{"formula": "Ta13Mn9GeMo3", "sg": "I4/m, No. 87", "xc": "ML-r2SCAN", "magnetisation [T]": 0.018}